Rough figures, taken from calculations and perturbed at random

When As on Ge's site next to As on Ge's site in diamond-cubic Ge (space group Fd-3m) is calculated with approximate HSE06 hybrid DFT, the complex binding energy ((As_Ge–As_Ge)²⁺ from As_Ge⁺ + As_Ge⁺, > 0 is attractive) is -0.91 eV.

We ran approximate HSE06 hybrid DFT on La on Al's site next to Y on Al's site in α-Al2O3 (space group R-3c) and found that its complex binding energy ((La_Al–Y_Al)⁻ from La_Al⁰ + Y_Al⁰ + e⁻, > 0 is attractive) is -0.28 eV.

We ran approximate HSE06 hybrid DFT on a Ti–Ge defect pair (Ti_Si–Ge_Si) in beta-Si₃N₄ (space group P6₃/m, no. 176) and found that its complex binding energy (neutral pair from neutral constituents, > 0 is attractive) is -0.16 eV.

When an O–F defect pair (Oᵢ–F_O) in A-La₂O₃ is calculated with approximate HSE06 hybrid DFT (remark: the host may rearrange around F_O–O_i(0); a level of F_O(0) may be missing), the complex binding energy (neutral pair from neutral constituents, > 0 is attractive) is 2.7 eV.

When B on C's site next to S on C's site in C (space group Fd-3m) is calculated with approximate HSE06 hybrid DFT, the complex binding energy (Fermi level at the valence band maximum, > 0 is attractive) is 3.17 eV.

We ran approximate HSE06 hybrid DFT on a Si–Sb defect pair (Si_Ge–Sb_Ge) in rutile GeO₂ (space group P4₂/mnm, no. 136) and found that its complex binding energy (Fermi level in the middle of the gap, > 0 is attractive) is 0.01 eV.

We ran approximate HSE06 hybrid DFT on O on As's site next to Te on As's site in zinc-blende AlAs (space group F-43m) (remark: the host may rearrange around O_As–Te_As(0)) and found that its complex binding energy (neutral pair from neutral constituents, > 0 is attractive) is 1.33 eV.

We ran approximate HSE06 hybrid DFT on a Cl–B defect pair (Cl_C–B_C) in 4H-SiC and found that its complex binding energy ((B_C–Cl_C)⁻ from B_C⁻ + Cl_C⁰, > 0 is attractive) is 0.65 eV.